At the ML-r2SCAN level, rhombohedral Ti$_{5}$Cu$_{3}$NiSbI$_{2}$ [R$\bar{3}$m, No. 166] shows a Drude plasma frequency of 1.5 eV.
According to ML-r2SCAN, hexagonal ordered Ba$_{0.6}$Sr$_{0.4}$Ga$_{5}$ [P6/mmm, No. 191] has a Drude plasma frequency of 4.4 eV.
At the ML-r2SCAN level, monoclinic CaGa [C2/m, No. 12] shows a Drude plasma frequency of 3.1 eV.
At the ML-r2SCAN level, trigonal Ti$_{12}$CrW$_{3}$C$_{16}$ [P31m, No. 157] shows a Drude plasma frequency of 2.5 eV.
At the ML-r2SCAN level, tetragonal Ca$_{3}$YSn$_{12}$ [P4/mmm, No. 123] shows a Drude plasma frequency of 5.1 eV.
At the ML-r2SCAN level, orthorhombic Ti$_{3}$NiB$_{6}$ [Amm2, No. 38] shows a Drude plasma frequency of 3.0 eV.
At the ML-r²SCAN+rVV10 level, TaV4Ge4Te4WSe4 [P1] shows a Drude plasma frequency of 1.1 eV.
According to ML-r2SCAN, tetragonal CrFe$_{12}$Co$_{3}$W$_{8}$ [P4/mmm, No. 123] has a Drude plasma frequency of 3.1 eV.
At the ML-r2SCAN level, monoclinic Ni$_{3}$PtSb [C2/m, No. 12] shows a Drude plasma frequency of 3.8 eV.
According to ML-r2SCAN, cubic Cu$_{2}$AlV [Fm$\bar{3}$m, No. 225] has a Drude plasma frequency of 3.4 eV.
According to ML-r2SCAN, cubic ScTaCo$_{3}$Ir$_{5}$ [Fm$\bar{3}$m, No. 225] has a Drude plasma frequency of 3.8 eV.
At the ML-r2SCAN level, Y2PdRh6 [Amm2] shows a Drude plasma frequency of 3.9 eV.
At the ML-r2SCAN level, K2Au8Zn [C2/m] shows a Drude plasma frequency of 4.6 eV.
According to ML-r2SCAN, RbCo2Se3 [Cmcm] has a Drude plasma frequency of 1.0 eV.
At the ML-r2SCAN level, monoclinic Ca$_{2}$Cu$_{7}$Al [Cm, No. 8] shows a Drude plasma frequency of 4.9 eV.
According to ML-r2SCAN, monoclinic La$_{3}$Y$_{3}$ZnGa$_{2}$ [P2$_{1}$/m, No. 11] has a Drude plasma frequency of 1.6 eV.
At the ML-r2SCAN level, tetragonal Ca$_{4}$Al$_{3}$Si$_{6}$Rh$_{6}$ [P4/mmm, No. 123] shows a Drude plasma frequency of 3.7 eV.
According to ML-r2SCAN, tetragonal Rh$_{2}$AgGe$_{2}$ [P4/mbm, No. 127] has a Drude plasma frequency of 4.3 eV.
According to ML-r2SCAN, orthorhombic LuYCo$_{2}$C$_{2}$ [Pmmm, No. 47] has a Drude plasma frequency of 2.0 eV.
According to ML-r2SCAN, monoclinic Hf$_{2}$Zr$_{3}$NbHg$_{3}$CN$_{2}$ [C2/m, No. 12] has a Drude plasma frequency of 3.2 eV.
According to ML-r2SCAN, hexagonal LaMg$_{2}$Pt$_{3}$ [P6/mmm, No. 191] has a Drude plasma frequency of 5.1 eV.
At the ML-r2SCAN level, orthorhombic Ti$_{2}$B$_{2}$C [Cmcm, No. 63] shows a Drude plasma frequency of 3.9 eV.
According to ML-r2SCAN, YMg11Cu [P1] has a Drude plasma frequency of 4.1 eV.
At the ML-r2SCAN level, orthorhombic Ag$_{4}$In$_{2}$Ga$_{5}$ [Immm, No. 71] shows a Drude plasma frequency of 5.9 eV.